Estimates for ideal, clean interfaces

{"formula": "Cmcm TiSi2(001) on Pm-3m Ni3Ge(100)", "xc": "ML-estimated r²SCAN+rVV10", "W_sep [J/m²]": 5.01}